{"formula": "MgMn2S4", "sg": "I41/amd", "xc": "ML-r2SCAN meta-GGA", "hole mass [m₀]": 1.6}
{"formula": "TiTl2S4", "sg": "Pbca", "xc": "ML-r2SCAN+rVV10", "hole mass [m₀]": 1.2}
{"formula": "ThMgN2", "sg": "P3m1", "xc": "ML-r2SCAN meta-GGA", "hole mass [m₀]": 1.3}
{"formula": "Ga6AlLuN8", "sg": "Cmc2_1", "xc": "ML-HSE06 with spin-orbit coupling where it matters, averaged at 300 K, over all directions", "direction-averaged hole mass from HSE06 [m₀]": 1.7}
{"formula": "Rb3Tm(AsO4)2", "sg": "P21", "xc": "ML-r2SCAN meta-GGA", "hole mass [m₀]": 15}
{"formula": "UH12C8O6", "sg": "P-1", "xc": "ML-r2SCAN+rVV10", "hole mass [m₀]": 6}
{"formula": "AgBi2F12", "sg": "P-1", "xc": "ML-r2SCAN meta-GGA", "hole mass [m₀]": 21}
{"formula": "W3BiCr2AlO15", "sg": "Cmce", "xc": "ML-r2SCAN meta-GGA", "hole mass [m₀]": 8}
{"formula": "Bi6MnPb4S14", "sg": "P-1", "xc": "ML-r2SCAN meta-GGA", "hole mass [m₀]": 2.2}
{"formula": "Li10P3N16Cl2O6", "sg": "P-1", "xc": "ML-r2SCAN+rVV10", "hole mass [m₀]": 8}
{"formula": "Sn3B4O9", "sg": "P2_1/c", "xc": "ML-r2SCAN meta-GGA", "hole mass [m₀]": 2.3}
{"formula": "C2H2BF3IN", "sg": "P-1", "xc": "ML-r2SCAN+rVV10", "hole mass [m₀]": 3.0}
{"formula": "MoNi2Al3Sr2O12", "sg": "P-1", "xc": "ML-r2SCAN+U", "hole mass [m₀]": 5}
{"formula": "C10H20Zn2NiO4", "sg": "C2/m", "xc": "ML-r2SCAN+rVV10", "hole mass [m₀]": 9}
{"formula": "C9Cl12As4Se2", "sg": "Fdd2", "xc": "ML-r2SCAN+rVV10", "hole mass [m₀]": 9}
{"formula": "CoCu2Cl4", "sg": "I-42m", "xc": "ML-r2SCAN+U+rVV10", "hole mass [m₀]": 4}
{"formula": "Rb3Tl(SeCl4)2", "sg": "P-3m1", "xc": "ML-r2SCAN meta-GGA", "hole mass [m₀]": 2.1}
{"formula": "TiPN3", "sg": "C2/c", "xc": "ML-r2SCAN meta-GGA", "hole mass [m₀]": 1.2}
{"formula": "KCa(CO3)F", "sg": "Pnma", "xc": "ML-r2SCAN meta-GGA", "hole mass [m₀]": 4}
{"formula": "KNaSmTaO5", "sg": "P42/mnm", "xc": "ML-r2SCAN meta-GGA", "hole mass [m₀]": 2.3}
{"formula": "GaNiF5", "sg": "C222_1", "xc": "ML-r2SCAN+U+rVV10", "hole mass [m₀]": 15}
{"formula": "VTaCs2N4", "sg": "P2_12_12", "xc": "ML-r2SCAN+rVV10", "hole mass [m₀]": 1.4}
{"formula": "PtBa8Si2O14", "sg": "C2/m", "xc": "ML-r2SCAN meta-GGA", "hole mass [m₀]": 8}
{"formula": "Mo2CrO6", "sg": "P4_2/mnm", "xc": "ML-r2SCAN+U", "hole mass [m₀]": 2.1}
{"formula": "PdCoCl6", "sg": "R-3", "xc": "ML-r2SCAN+U", "hole mass [m₀]": 4}
{"formula": "CdVO3", "sg": "Imma", "xc": "ML-r2SCAN+U+rVV10", "hole mass [m₀]": 5}
{"formula": "RhTl2Sc3S8", "sg": "R32", "xc": "ML-r2SCAN+rVV10", "hole mass [m₀]": 1.2}
{"formula": "ZrNa2Rb2Se4", "sg": "C2/m", "xc": "ML-r2SCAN+rVV10", "hole mass [m₀]": 1.0}
{"formula": "Mg2TeSe", "sg": "Pmmn", "xc": "ML-r2SCAN+rVV10", "hole mass [m₀]": 0.6}
{"formula": "SnGeSe3", "sg": "C2/m", "xc": "ML-r2SCAN meta-GGA", "hole mass [m₀]": 0.7}
{"formula": "ScNaGeS3", "sg": "Cmcm", "xc": "ML-r2SCAN meta-GGA", "hole mass [m₀]": 0.7}
{"formula": "Bi2LaK3Te6", "sg": "C2/m", "xc": "ML-r2SCAN+rVV10", "hole mass [m₀]": 1.2}